Rough figures, taken from calculations and perturbed at random

Crystal; Symmetry; Case; Functional; (+1/+2) level relative to the valence band maximum [eV]
wurtzite gallium(III) nitride; P63mc; Be interstitial neighboring a Mn substitutional on Ga; approximate hybrid DFT (HSE06); 0.66